Surrogate-model predictions for materials that may not exist (not calculations):

InAs covered by a-Al<sub>0.8</sub>Y<sub>0.2</sub>O<sub>1.5</sub> by ML-r2SCAN with hybrid band edges (remark: a learned potential made the glass; this method failed a lab check) → conduction band discontinuity ΔE<sub>c</sub> (positive if higher in Al<sub>0.8</sub>Y<sub>0.2</sub>O<sub>1.5</sub>) 3.53 eV
Pt<sub>8</sub>Si<sub>2</sub>Al (No. 12) by ML-r2SCAN meta-GGA → predicted band gap 0.00 eV
Fddd Ag<sub>2</sub>SO<sub>4</sub>(011)/I-42d ZnSnAs<sub>2</sub>(100) heterojunction by ML-r2SCAN+rVV10 with HSE06 band edges → valence band discontinuity ΔE<sub>v</sub> (positive if higher in Ag<sub>2</sub>SO<sub>4</sub>) -1.85 eV
TlHoW<sub>2</sub>O<sub>8</sub> (No. 173) by ML-HSE06 hybrid DFT (remark: 4f levels left out) → predicted band gap 4.57 eV
CdCl<sub>2</sub> (No. 164) by ML-r2SCAN+U+rVV10 and HSE06 → static relative permittivity 6.45
Ho2NiGe (P21/m) by ML-r2SCAN, quasi-harmonic to first order → r²SCAN orientation-averaged coefficient of linear thermal expansion at 300 K 11.0 ppm/°C
Cs4Ta7Se14 (P1) by ML-r2SCAN and r2SCAN+rVV10 → ion-clamped dielectric constant 8.8
MoNi<sub>3</sub> deposited on 6H-SiC(0001) by ML-r2SCAN with HSE06 band edges (remark: this method failed a lab check) → n-type SBH 1.27 eV